Estimates, from a fitted model

# ML-estimated band gap [electron volts]; ML-estimated dielectric constant
AgAl0.9Ga0.1Te2 2.10 9.2
Ag5RbTe3 0.61 15.5
Mo5FeBa2Se2O22 2.05 12.0
In2Ga2Ce2O9 2.99 15.0
Bi4Al3GdO12 3.73 43.9
NaRbI3 3.33 6.6
TiO1.6S0.4 1.72 40.0
Gd2W3O12 4.44 10.3